These calculated values have been blurred a little, so none is exact

monoclinic HfO2, complex of barium in place of one hafnium atom and a H_i interstitial by approximate HSE06 (remark: the host may rearrange around Ba_Hf–H_i(+1)) → +1/-1 level, VBM-referenced 0.85 eV